According to ML-r²SCAN, a (001)-oriented orthorhombic AgGe surface (Pnma, No. 62) has a work function of 4.35 eV.
At the ML model of a learned potential level, glassy Si0.79Sr0.21OxNy (N/(N+O) = 0.37) shows a density of 3.07 g/cm^3.
According to ML-r²SCAN, the Al3Zr/a-ZrO2 interface (remark: a learned potential made the glass; this method failed a lab check) has an effective workfunction Φ_eff of 3.69 eV.
According to ML-r2SCAN+rVV10, glassy Sc0.6Y0.4O1.5 (remark: a learned potential made the glass) has a density of 4.44 g/cm^3.
At the ML-r2SCAN+rVV10 level, glassy Ti0.78P0.14Sr0.08O1.99 (remark: a learned potential made the glass) shows a ΔE_form of -3.19 eV per atom.
According to ML-r2SCAN on a learned potential's paths, silicon vacancy migration in monoclinic ScSi3N5 (P21/m, No. 11) (ion charge: 3, path: the easiest) has a migration barrier of 2.09 eV.
At the ML-r2SCAN+rVV10 level, Th2CGa (I-42d) shows a shear modulus of elasticity of 37.7 GPa.
According to ML-r2SCAN+rVV10, glassy Si0.48Li0.29B0.23O1.45 (remark: a learned potential made the glass) has a density of 2.22 g/cm^3.
According to ML-r2SCAN+rVV10 with HSE06 band edges, a Fm-3m TiN(100) contact to R-3c AlF3(01-12) (remark: this method failed a lab check) has an electron injection barrier of 1.82 eV.
At the ML-r²SCAN level, a (100)-oriented triclinic Al3Hg3N5 surface (P-1, No. 2) shows a surface energy of 0.91 J/m².
At the ML-HSE06 on a learned potential's paths level, magnesium hopping between interstitial positions in orthorhombic ordered Mg0.5Hg0.5Se (Pmc21, No. 26) (ion charge: 2, path: the easiest) shows a migration barrier of 0.60 eV.
At the ML-r²SCAN level, Sr2ErMoO6 (P21/c) shows a conduction-band effective mass of 1.08 m_0.
According to ML-r2SCAN+rVV10, Ruddlesden-Popper Zr2Ba3S7 (I4/mmm, No. 139) has an effective mass of holes of 1.33 m_0.
At the ML-r²SCAN level, orthorhombic Sc10Si3Sn3GeSb (Cmce, No. 64) shows an unscreened plasma frequency of 1.72 eV.
At the ML-RPBE level, the (10-14) surface of CaZrN2 (R-3m) shows a hydrogen adsorption energy calculated with the RPBE functional of -0.01 eV.
At the ML-r2SCAN+rVV10 with HSE06 band edges level, P21/c LaTaO4(100) on Ia-3 Sc2O3(100) shows a valence-band offset (LaTaO4 minus Sc2O3) of -0.13 eV.
At the ML-r2SCAN+U level, trigonal VCeCO5 (P31, No. 144) shows an enthalpy of formation of -2.70 eV per atom.
At the ML-r2SCAN+rVV10 level, Fd-3m Si(110) covered by Imm2 Cu2GeTe3(010) (remark: this method failed a lab check) shows a work of separation per unit area of 1.54 J/m².
According to ML-HSE, a substitutional aluminum impurity at the arsenic site (Al_{As}) in monoclinic BaAs2O6 (C2/c, No. 15) (remark: further charges may be stable) has an acceptor ionization energy (-/0) of 1.35 eV.
According to ML-r²SCAN, a neutral niobium monovacancy (V_{Nb}) in rhombohedral Nb7TaLi8O24 (R3, No. 146) (Nb-rich regime) has a ΔEf of 13.89 eV.
According to ML-r2SCAN+rVV10, monoclinic Ga4LiNa3Se6 (P21/m, No. 11) has a shear modulus of elasticity of 21.5 GPa.
According to ML-r2SCAN+rVV10, Ama2 Sr2GeSe4(100) covered by Pm-3m Sr3BiN(110) (remark: this method failed a lab check) has a work of separation per unit area of 1.06 J/m².
At the ML-r2SCAN+rVV10 level, a (110)-oriented orthorhombic Al4Zn2Sr surface (Cmmm, No. 65) shows a work function of 3.21 eV.
At the ML-r²SCAN level, orthorhombic sodium triniobate (NaNb3O8) (Cmcm, No. 63) shows an effective mass of holes of 4.4 m_0.
According to ML-r2SCAN+U, triclinic H32C21N6O10 (P1, No. 1) has a conduction-band effective mass of 14.6 m_0.
According to ML-r2SCAN+U and HSE06, tetragonal CrPdF6 (I4cm, No. 108) has a static dielectric constant of 5.92.
According to an ML model of the study of adsorption in HSE06+D4 (starting from r2SCAN's structures), a (100)-oriented tetragonal Ru3B2 surface (I41/amd, No. 141) has a H adsorption energy (HSE06+D4) of -0.75 eV.
According to ML-r2SCAN with HSE06's shift, glassy As15Ge25Sb60 (remark: a learned potential made the glass; this method failed a lab check) has a predicted E_Tauc of 0.27 eV.
At the ML-r²SCAN level, K4VSe4 (P42/nmc) shows a bulk elastic modulus of 19.5 GPa.
At the ML-r2SCAN with HSE06 band edges level, the hydrogen interstitial (H_{i}) in rhombohedral Ba7ZrB6O18 (R-3, No. 148) (under the most favorable growth conditions for the defect) (remark: further charges may be stable) shows a defect formation energy at mid-gap of 1.27 eV.
According to ML-r²SCAN, a (310)-oriented monoclinic AgGe2Te3As3Au3 surface (C2/c, No. 15) has a ΔE_ads(OOH) at the r²SCAN level of 3.52 eV.
At the ML-r²SCAN level, rhombohedral Zr5Ge2C3 (R-3m, No. 166) shows an average linear thermal expansion coefficient at room temperature of 7.2 ×10⁻⁶ K⁻¹.